HgMnSb2O8 (No. 12) | ML-r2SCAN+U and HSE06 | ion-clamped dielectric constant 4.7
tungsten disulphide (No. 194), Nb replacing W, in the growth that favours it most | ML-r2SCAN+rVV10 with HSE06 band edges (remark: further charges may be stable) | E_form (E_F at midgap) -0.5 eV
Ba8Sr2In intermetallic (No. 2), (20-3) surface | ML-r2SCAN | work function 2.4 eV
cubic bismuth orthosilicate (110) covered by C49 zirconium disilicide (010) | ML-r2SCAN+rVV10 with HSE06 band edges (remark: this method failed a lab check) | φ_Bn 1.9 eV
Ca2HfO4 (Pbam), Sc on Hf's site | an ML model of the study of a defect (r2SCAN, against HSE06's band edges) (remark: further charges may be stable) | defect formation enthalpy at mid-gap E_F under the growth conditions most favourable to the defect -0.2 eV
Ba2Th2GeBi2Se11 (Pbcm), at 300 K | ML-r2SCAN | κ_L (isotopically pure) 0.7 W/(m·K)
Al0.72W0.28 metallic glass (ρ = 2.430 g/cm³) | ML-r2SCAN+rVV10 (remark: a learned potential made the glass) | tensile modulus 158 GPa
BaPbSnF6 (barium lead tin fluoride) (No. 2) | ML-r2SCAN+U | electron effective mass 1.0 m_e
junction between BiAlO3 and PbTi0.75Ge0.25O3 (substrate: Na0.5Ag0.5SbO3(001)) | an ML model of a dielectric-dependent hybrid + spin-orbit coupling (remark: this method failed a lab check) | CBO (PbTi0.75Ge0.25O3 relative to BiAlO3) 0.2 eV
LaYMgO4 (lanthanum yttrium magnesium oxide) (No. 14) | ML-r2SCAN (remark: without LO-TO splitting) | highest Γ-point phonon frequency 653 cm^-1
AsOI (No. 129), (001) surface, from the bulk band edges | ML-HSE06 | VBM depth below vacuum 6.1 eV
largely disordered VTi in contact with amorphous zirconia, with 4.5 O/nm² at the interface | ML-r2SCAN (remark: a learned potential made the glass) | ideal work of separation with unrelaxed surfaces 4.2 J/m^2